Note: every value here is a machine-learned estimate of the named method's result; none was calculated or measured. Some random noise has been added.

For a system consisting of 4H-type SiC(112̄0) covered first with N at 10.3 atoms per nm² and then with CuAu(101) (remark: this method failed its lab check), the estimated r²SCAN+rVV10 interfacial work of separation (both surfaces relaxed, impurity retained by the one that binds it more strongly) is 1.65 J m⁻².
Note that the estimated DFT-r2SCAN bulk-to-interface segregation energy for an extra Mo atom between lattice sites at the junction of WGe₂ and Si(110) (remark: an idealized interface) is -1.5 eV.
Using estimated DFT-r2SCAN, we find that the impurity-modified work of separation for a layer of Au(111) on a substrate of BaWO₄(001) with S at a coverage of 0.15 ML sandwiched between them (remark: not checked against measurements) is 0.02 J m⁻².
For an aluminum–sodium defect pair (Al_i–Na_i) in magnesia (No. 225), the estimated DFT-HSE06 binding energy (isolated defects minus complex) for neutral pair from neutral constituents is 1.4 eV.
Using estimated DFT-HSE06, we find that the binding energy (positive if they attract) (between neutral defects) for a complex of a Nb atom occupying a Sn lattice site and a F interstitial defect in tetragonal SnO is 2.3 eV.
The estimated DFT-HSE06 number for the E$_{b}$ (positive if bound) for neutral defects of a defect pair of Be incorporated on the Ge sublattice and As incorporated on the Si sublattice (BeGe–AsSi) in zinc-blende Si$_{0.5}$Ge$_{0.5}$ (F$\bar{4}$3m, cubic, long-range-ordered alloy) is about 1.9 eV.
We consider the Au(111)/zinc blende-type SiC(110) junction incorporating C at an areal density of 6.4 nm^-2 (remark: this method failed its lab check), for which the estimated r²SCAN+rVV10 relaxed interfacial work of separation is 0.9 J m⁻².
The relaxed interfacial work of separation obtained with estimated r²SCAN+rVV10 for the interface between Li(110) and ZnO(101̄0) containing F at 0.42 monolayer coverage (remark: this method failed a lab check: a work of adhesion's change between two substrates) is 1.6 J m⁻².
Property: attachment energy (one extra neutral interstitial joining a neutral cluster, positive if bound); system: the Mo interstitial trapped by the vacancy-centred P4V cluster in Si; estimated DFT-HSE06 value: 2.06 eV.
In this work, the relaxed separation work (lower of the values for leaving the impurity on the film or on the substrate) for Ir(111) bonded to KCl(001) with 0.60 ML of S in between (remark: this method failed a lab check: a work of adhesion's change between two substrates) at the estimated r²SCAN+rVV10 level is 0.49 J m⁻².
We report the estimated DFT-HSE06 association energy for neutral defects (positive = bound) for In replacing Ga paired with the Ta interstitial in zinc blende gallium(III) antimonide (F-43m) as about 0.33 eV.
Checked the estimated DFT-HSE06 E_bind (energy cost of separating the pair) for neutral pair from neutral constituents for an O interstitial next to the F interstitial in bixbyite In2O3 (Ia-3, no. 206) and got about -0.11 eV.
